| formula | theory | remark | work of separation (WoS) [J m-2] |
|---|---|---|---|
| cubic Nb(110)/orthorhombic CdP2(010) stack | ML-r²SCAN+rVV10 | this method failed a lab check | 2.54 |
| rhombohedral PtCoO2(0001)/tetragonal ZrSiO4(100) stack | ML-r²SCAN+rVV10 | this method failed a lab check | 2.31 |
| Pnnm PtGe2(110) on R-3m RbHoS2(0001) | ML-r²SCAN+rVV10 | this method failed a lab check | 0.36 |
| cubic Ca(100)/cubic Fe4N(100) stack | ML-r²SCAN+rVV10 | this method failed a lab check | 2.19 |
| cubic MgAg(100)/trigonal SrZn2As2(0001) stack | ML-r²SCAN+rVV10 | this method failed a lab check | 1.27 |
| R-3 BaSnF6(10-10) on Fm-3m Cu(100) | ML-r²SCAN+rVV10 | this method failed a lab check | 0.58 |
| tetragonal ZrSiS(001)/tetragonal KInTe2(211) stack | ML-r²SCAN+rVV10 | this method failed a lab check | 0.31 |
| orthorhombic SrSnO3(001)/monoclinic SrBiO3(010) stack | ML-r²SCAN+rVV10 | this method failed a lab check | 2.50 |
| tetragonal ZrSiO4(100)/cubic BaO(100) stack | ML-r²SCAN+rVV10 | this method failed a lab check | 0.85 |
| tetragonal PbBrF(001)/cubic TiC(100) stack | ML-r²SCAN+rVV10 | this method failed a lab check | 0.38 |
| rhombohedral Bi2Te3(0001)/rhombohedral SrCN2(11-20) stack | ML-r²SCAN+rVV10 | this method failed a lab check | 0.29 |
| orthorhombic BiF3(100)/monoclinic Ba2TiO4(10-1) stack | ML-r²SCAN+rVV10 | this method failed a lab check | 1.30 |